Q: What does ML-HSE06 + spin-orbit coupling give for GaAs0.1875Sb0.8125/AlAs on GaAs(001) (remark: this method failed a lab check)?
A: The electron barrier from the first layer into the second is -0.12 eV.

Q: What does ML-r2SCAN with hybrid band edges give for an a-Zr0.6Ga0.4O1.8 gate dielectric on GaN (remark: a learned potential made the glass; this method failed a lab check)?
A: The electron barrier is 1.40 eV.

Task: estimate the ML-r2SCAN result for Ru1 Sr1 Zn3 (C2/m).
Answer: plasma frequency 2.60 eV

Task: estimate the ML model of a learned potential result for a-Si22.2Y17.4O40.5N19.9.
Answer: density 3.95 g/cm³